Properties predicted by machine learning (not simulated directly):

ML-HSE06 gives NaZnCl3 [C2/c] an estimated band gap of 5.69 eV.
ML-HSE06 gives CoZnAg2 [P42/mnm] an estimated band gap of 0.00 eV.